Rough figures, taken from calculations and perturbed at random

[approximate HSE] monoclinic hafnium oxide (space group P2_1/c, no. 14), magnesium-vacancy pair (Mg(Hf)–V(O)) (remark: the host may rearrange around Mg_Hf–v_O(+2)): trap depth E_c − E_t (+2/0) = 5.02 eV
[approximate HSE] alpha-quartz silica (space group P3_221, no. 154), carbon-fluorine pair (C(O)–F(O)) (remark: C_O–F_O(+1) has rearranged away from the named sites): pair binding energy (C(O)^{×} + F(O)^{•} ⇌ (C(O)-F(O))^{•}, positive means attraction) = 0.41 eV
[approximate HSE] θ-alumina, nitrogen-nitrogen pair (N(O)–N(O)): pair binding energy (N(O)^{×} + N(O)^{×} ⇌ (N(O)-N(O))^{×}, positive means attraction) = 2.37 eV
[approximate HSE] baddeleyite (zirconia), gallium-nitrogen pair (Ga(Zr)–N(O)) (remark: Ga_Zr–N_O(+6) may not be converged; the host may rearrange around Ga_Zr(+1)): pair binding energy (Ga(Zr)^{•} + N(O)^{•••••} ⇌ (Ga(Zr)-N(O))^{••••••}, positive means attraction) = 2.68 eV
[approximate HSE] monoclinic gallium oxide, nitrogen-silicon pair (N(O)–Si(Ga)): pair binding energy (N(O)^{×} + Si(Ga)^{•} ⇌ (N(O)-Si(Ga))^{•}, positive means attraction) = 0.11 eV